ML estimates for possibly hypothetical materials:

crystal & method & remark & hole barrier from the first layer into the second layer [eV] \\
\hline
In0.1875Ga0.8125As/In0.4375Al0.0625Ga0.5As on InP(110) & ML-HSE06+SOC & this method failed a lab check & 0.11 \\
Al₀.₈₁₂₅Ga₀.₁₈₇₅As₀.₅₆₂₅P₀.₄₃₇₅/silicon heterostructure, (001) orientation, at the in-plane lattice constant of Zn₀.₆₈₇₅Cd₀.₃₁₂₅S & ML-HSE06+SOC & this method failed a lab check & -0.44 \\
Al₀.₀₆₂₅Ga₀.₉₃₇₅As₀.₅₆₂₅Sb₀.₄₃₇₅/Zn₀.₁₂₅Mg₀.₈₇₅S₀.₉₃₇₅Te₀.₀₆₂₅ heterostructure, (001) orientation, at the in-plane lattice constant of In₀.₃₇₅Al₀.₆₂₅As & ML-HSE06+SOC & this method failed a lab check & 2.05 \\
Si0.4375Ge0.5625/In0.3125Al0.6875P on Ge(110) & ML-HSE06+SOC & this method failed a lab check & 1.08 \\
In₀.₅Al₀.₀₆₂₅Ga₀.₄₃₇₅P/In₀.₀₆₂₅Al₀.₉₃₇₅As₀.₃₁₂₅P₀.₆₈₇₅ heterostructure, (001) orientation, at the in-plane lattice constant of Si & ML-HSE06+SOC & this method failed a lab check & 0.37 \\
Ge0.875Sn0.125/Ge0.90625Sn0.09375 on GaAs(110) & ML-HSE06+SOC & this method failed a lab check & 0.04 \\
In0.9375Ga0.0625P/InP on GaSb(110) & ML-HSE06+SOC & this method failed a lab check & 0.03 \\
gallium antimonide/In₀.₁₈₇₅Al₀.₈₁₂₅As₀.₇₅Sb₀.₂₅ heterostructure, (001) orientation, at the in-plane lattice constant of CdSe₀.₆₈₇₅Te₀.₃₁₂₅ & ML-HSE06+SOC & this method failed a lab check & 0.58 \\
In0.4375Al0.1875Ga0.375As/AlAs0.6875P0.3125 on In0.375Ga0.625As(001) & ML-HSE06+SOC & this method failed a lab check & 0.42 \\
HgZnS (Hg fraction 0.5625)/Al₀.₉₃₇₅Ga₀.₀₆₂₅As₀.₈₇₅P₀.₁₂₅ heterostructure, (001) orientation, at the in-plane lattice constant of Ge & ML-HSE06+SOC & this method failed a lab check & -0.51 \\
InGaAs (In fraction 0.375)/AlGaSb (Al fraction 0.1875) heterostructure, (001) orientation, at the in-plane lattice constant of InAs & ML-HSE06+SOC & this method failed a lab check & -0.31 \\
zinc sulfide/germanium heterostructure, (001) orientation, at the in-plane lattice constant of Si & ML-HSE06+SOC & this method failed a lab check & -2.17 \\
In0.6875Al0.3125As0.875Sb0.125/In0.3125Al0.6875As0.1875Sb0.8125 on GaSb(001) & ML-HSE06+SOC & this method failed a lab check & -0.26 \\
InAsP (P fraction 0.1875)/In₀.₄₃₇₅Al₀.₅Ga₀.₀₆₂₅Sb heterostructure, (110) orientation, at the in-plane lattice constant of InAs & ML-HSE06+SOC & this method failed a lab check & -0.68 \\
InP/Al0.5Ga0.5Sb on GaAs(001) & ML-HSE06+SOC & this method failed a lab check & -1.21 \\
GaAs0.875Sb0.125/Cd0.625Mg0.375S0.5Se0.5 on InP(110) & ML-HSE06+SOC & this method failed a lab check & 1.65 \\
Zn₀.₇₅Mg₀.₂₅S₀.₄₃₇₅Te₀.₅₆₂₅/InGaAs (In fraction 0.125) heterostructure, (001) orientation, at the in-plane lattice constant of InP & ML-HSE06+SOC & this method failed a lab check & -0.65 \\
GaSb/GaP0.0625Sb0.9375 on GaP(110) & ML-HSE06+SOC & this method failed a lab check & 0.08 \\
Mg₀.₃₇₅Cd₀.₀₆₂₅Zn₀.₅₆₂₅O/InAlN (In fraction 0.3125) heterostructure, (0001) orientation, at the in-plane lattice constant of GaN & ML-HSE06+SOC & this method failed a lab check & -0.20 \\
Al0.125Ga0.875N/In0.125Ga0.875N on GaN(0001) & ML-HSE06+SOC & this method failed a lab check & -0.26 \\
AlPSb (Sb fraction 0.625)/In₀.₀₆₂₅Al₀.₉₃₇₅As₀.₅Sb₀.₅ heterostructure, (001) orientation, at the in-plane lattice constant of In₀.₀₆₂₅Al₀.₉₃₇₅As & ML-HSE06+SOC & this method failed a lab check & 0.01 \\
AlGaN (Al fraction 0.5)/In₀.₀₆₂₅Al₀.₆₂₅Ga₀.₃₁₂₅N heterostructure, (0001) orientation, at the in-plane lattice constant of In₀.₀₆₂₅Ga₀.₉₃₇₅N & ML-HSE06+SOC & this method failed a lab check & 0.05 \\
Ge/In0.75Al0.25As on InP(001) & ML-HSE06+SOC & this method failed a lab check & 0.70 \\
GaAs/Si0.0625Ge0.9375 on GaSb(001) & ML-HSE06+SOC & this method failed a lab check & -0.40 \\